{"compound": "WO3 (010) (monoclinic tungsten trioxide structure) with a Co (0001) overlayer", "method": "ML-r²SCAN+rVV10 with HSE06 band edges", "n-type Schottky barrier [eV]": 0.0}
{"compound": "amorphous Ga8Se80Te12", "method": "ML-r²SCAN with HSE06's shift", "remark": "a learned potential made the glass; this method failed a lab check", "estimated Tauc optical gap [eV]": 1.1}